{"formula": "ScMgCs3C7N18", "sg": "Pbcm, no. 57", "xc": "ML-r2SCAN", "vibrational free energy (1000 K) [meV/atom]": -178}